Estimated by a model fitted to DFT

- romarchite (tin(II) oxide), (B_Sn–K_Sn) defect complex: ML-predicted hybrid DFT (HSE06) binding energy (positive if they attract) (between neutral defects) 1.2 eV